# Approximate values from a learned model for known or invented materials (not simulated directly)

ML-HSE06 run on Ba2YGaTe5 (#36), point defect La_Ba (remark: further charges may be stable) finished: (+1/0) defect level above the top of the valence band = 1.15 eV
ML-HSE06 run on ordered MgSb0.125As0.875 (#216), point defect O_Sb (remark: further charges may be stable) finished: (+1/0) defect level above the top of the valence band = 0.80 eV